Machine-learning estimates, not calculations

Crystal, System, Theory, Binding energy of the complex formed via Fe_Hf(-1) + Mg_Hf(-2) → Fe_Hf–Mg_Hf(-3) [eV]
baddeleyite-type HfO2, single Fe atom replacing Hf next to substitutional Mg on the Hf site, ML-predicted HSE06, -0.27